Approximate values from a learned model.

Within ML-r2SCAN+rVV10, Al2As7FeIn(01-1) (space group P-1) is found to have an ionization energy of 4.92 eV.

Within an ML model of a learned potential, amorphous Sc44La35Si21 oxide is found to have a density of 4.62 g/cm³.

An interstitial hydrogen atom in BeCs2Rb2Sb2 (space group R-3m) was studied in an ML model of the study of a defect (r2SCAN, against HSE06's band edges) (remark: further charges may be stable), where its defect's formation energy in mid-gap, under the growth that favours it equals 1.01 eV.

Within ML-r2SCAN, quasi-harmonic to first order, Ru2RhGa3 (space group Cmmm) is found to have a mean linear thermal expansion at 300 K by r2SCAN of 9.2 10⁻⁶/K.

Within ML-r²SCAN, Al2Cu2S3Te(121) (space group C2) is found to have a surface energy of 0.52 J/m2.

Y8PtPd2 (space group C2/m) was studied in ML-r²SCAN, where its plasma frequency equals 2.00 eV.

An oxygen monovacancy in Rh2O3 (rhodium(III) oxide) (space group Pbcn) was studied in ML-HSE (remark: further charges may be stable), where its transition level above valence band (0/-1) equals 1.56 eV.

Within ML-r2SCAN+rVV10 with HSE06 band edges, tetragonal CuInS2(103) with a rhombohedral MgPSe3(0001) overlayer is found to have a valence offset (film less substrate) of -0.92 eV.

AlGa2Pd3Sb2 (space group Aea2) was studied in ML-r²SCAN, where its shear modulus equals 33.3 GPa.

Within ML-r2SCAN+rVV10, amorphous Ge14Sb24S62 (remark: a learned potential made the glass) is found to have a density of 3.50 g/cm³.

CaMg2O7Ti2(100) (space group Cmc21) was studied in an ML model of the study of adsorption in HSE06+D4 (starting from r2SCAN's structures), where its adsorption energy of OH by HSE06+D4 equals 1.25 eV.

A nitrogen substitutional on oxygen in BaIn2O4 (space group Fd-3m) was studied in ML-HSE (remark: further charges may be stable), where its transition level above valence band (+1/0) equals 0.96 eV.